Estimates from a network trained on simulations for known or invented materials (not first-principles results):

Calculations on Ti0.41Si0.37Mg0.13La0.09Ox glass with an ML model of a learned potential yield a density (d) of 3.6 g cm⁻³. Calculations on Ge–As–Se–S glass (13 at.% Ge, 29 at.% As, 20 at.% Se and 38 at.% S) with an ML model of a learned potential yield a density (d) of 3.3 g cm⁻³. With an ML model of a learned potential, we obtain for Ga–Sb–S glass (7 at.% Ga, 18 at.% Sb and 75 at.% S) a density (d) of 3.2 g cm⁻³. Calculations on Si-Ta-Y-O-N glass (cation ratio Si:Ta:Y = 49:45:6, N/(N+O) = 0.36) with an ML model of a learned potential yield a density (d) of 5.3 g cm⁻³. With an ML model of a learned potential, we obtain for Po–Ge–Sb–Se glass (63 at.% Po, 21 at.% Ge, 8 at.% Sb and 8 at.% Se) a density (d) of 5.5 g cm⁻³. Calculations on Si–Te–S glass (32 at.% Si, 54 at.% Te and 14 at.% S) with an ML model of a learned potential yield a density (d) of 3.8 g cm⁻³. With an ML model of a learned potential, we obtain for amorphous Sc64As36 oxynitride with 22% N a density (d) of 4.1 g cm⁻³. Calculations on amorphous Al63Si37 oxynitride with 24% N with an ML model of a learned potential yield a density (d) of 2.8 g cm⁻³. Calculations on Sb–Te–Se glass (19 at.% Sb, 45 at.% Te and 36 at.% Se) with an ML model of a learned potential yield a density (d) of 5.5 g cm⁻³. With an ML model of a learned potential, we obtain for Ge–Sb–Se glass (10 at.% Ge, 18 at.% Sb and 72 at.% Se) a density (d) of 4.6 g cm⁻³. Calculations on Si0.61Ta0.3Ti0.09Ox glass with an ML model of a learned potential yield a density (d) of 3.7 g cm⁻³. Calculations on Ge-Y-Ti-O-N glass (cation ratio Ge:Y:Ti = 89:7:4, N/(N+O) = 0.21) with an ML model of a learned potential yield a density (d) of 3.8 g cm⁻³. With an ML model of a learned potential, we obtain for Ge–Te–Se glass (28 at.% Ge, 33 at.% Te and 39 at.% Se) a density (d) of 4.6 g cm⁻³. With an ML model of a learned potential, we obtain for amorphous S25As11Te52Se12 a density (d) of 4.8 g cm⁻³. With an ML model of a learned potential, we obtain for amorphous La48Si46Ta6 oxide a density (d) of 4.8 g cm⁻³. With an ML model of a learned potential, we obtain for Ga–Ge–Si–Se glass (11 at.% Ga, 28 at.% Ge, 9 at.% Si and 52 at.% Se) a density (d) of 4.4 g cm⁻³. Calculations on Ge–Sb–Te glass (42 at.% Ge, 19 at.% Sb and 39 at.% Te) with an ML model of a learned potential yield a density (d) of 5.5 g cm⁻³. Calculations on amorphous Sb15Ga13S72 with an ML model of a learned potential yield a density (d) of 3.3 g cm⁻³. Calculations on amorphous Si54Al42Ta4 oxynitride with 20% N with an ML model of a learned potential yield a density (d) of 2.9 g cm⁻³. With an ML model of a learned potential, we obtain for amorphous Se31Sb10Te59 a density (d) of 5.5 g cm⁻³. With an ML model of a learned potential, we obtain for amorphous Ge22As23Te38Se17 a density (d) of 4.9 g cm⁻³. With an ML model of a learned potential, we obtain for Ge–Si–Te–Se glass (16 at.% Ge, 9 at.% Si, 45 at.% Te and 30 at.% Se) a density (d) of 4.6 g cm⁻³. With an ML model of a learned potential, we obtain for amorphous Ta35La30Si23Mg12 oxide a density (d) of 5.8 g cm⁻³. Calculations on Si0.37Al0.33La0.3Ox glass with an ML model of a learned potential yield a density (d) of 3.8 g cm⁻³. With an ML model of a learned potential, we obtain for silicon-antimony-selenium glass (10 at.% Si, 20 at.% Sb and 70 at.% Se) a density (d) of 4.5 g cm⁻³. Calculations on Al0.59Sr0.23Si0.11La0.07Ox glass with an ML model of a learned potential yield a density (d) of 3.5 g cm⁻³. Calculations on amorphous Si60Ti40 oxide with an ML model of a learned potential yield a density (d) of 2.7 g cm⁻³. Calculations on Si–As–Te glass (13 at.% Si, 22 at.% As and 65 at.% Te) with an ML model of a learned potential yield a density (d) of 5.0 g cm⁻³. Calculations on Al-Si-O-N glass (cation ratio Al:Si = 54:46, N/(N+O) = 0.39) with an ML model of a learned potential yield a density (d) of 2.8 g cm⁻³. Calculations on amorphous Sb25Si47Se28 with an ML model of a learned potential yield a density (d) of 4.2 g cm⁻³. Calculations on Si0.4Al0.23Ta0.21Y0.16Ox glass with an ML model of a learned potential yield a density (d) of 4.0 g cm⁻³. With an ML model of a learned potential, we obtain for Si0.69Sr0.21Y0.1Ox glass a density (d) of 3.0 g cm⁻³.